ML estimates for known or invented materials:

When amorphous Ta62Ge19Pb14Ti5 oxide is calculated with ML-r2SCAN (remark: a learned potential made the glass), the total dielectric constant (electronic + ionic) is 16.9.

We ran ML-r2SCAN on a-ZrO2-HfO2-SiO2 (30 mol% HfO2 and 13 mol% SiO2, balance ZrO2) (remark: a learned potential made the glass) and found that its total dielectric constant (electronic + ionic) is 19.2.

We ran ML-r2SCAN on amorphous Ga2O3-doped ZrO2 (13 mol% Ga2O3) (remark: a learned potential made the glass) and found that its total dielectric constant (electronic + ionic) is 21.1.

We ran ML-r2SCAN on amorphous Hf64Te36 oxide (remark: a learned potential made the glass) and found that its total dielectric constant (electronic + ionic) is 17.5.